ZnCu2O3 [No. 36], Cu and Zn on each other's sites, charge: 0 | ML-r²SCAN | E_f (close antisite pair) 0.70 eV
rubidium hypophosphite (RbH2PO2) [No. 62], Rb and P on each other's sites, charge: 0 | ML-r²SCAN | E_f (close antisite pair) 4.14 eV